Output of a DFT surrogate for possibly hypothetical materials (not calculations):

Au2Ga2Ca3Sr9 (Immm) / ML-DFT (r2SCAN) / shear modulus: 11 GPa
CoTeSe2 (P2_1/m) / ML-r2SCAN+rVV10 / shear modulus: 20 GPa
SnPrNa (P6_3mc) / ML-DFT (r2SCAN) / shear modulus: 28 GPa
V2Ti2O9 (C2/c) / ML-DFT (r2SCAN) / shear modulus: 58 GPa
Al3SmBr12 (P3_121) / ML-r2SCAN+rVV10 / shear modulus: 4.6 GPa
ScPtS (I4/m) / ML-r2SCAN+rVV10 / shear modulus: 35 GPa
V2SrTeO8 (C2/m) / ML-DFT (r2SCAN) / shear modulus: 27 GPa
ZnAu4Y5 (P4/mmm) / ML-DFT (r2SCAN) / shear modulus: 36 GPa
Bi2NiNb4 (I4/mcm) / ML-DFT (r2SCAN) / shear modulus: 59 GPa
Zn6Cu6Mg (Immm) / ML-DFT (r2SCAN) / shear modulus: 46 GPa
PdNb3Zn8 (P3m1) / ML-DFT (r2SCAN) / shear modulus: 86 GPa
Rh10IrZn2Sr2 (R-3m) / ML-DFT (r2SCAN) / shear modulus: 65 GPa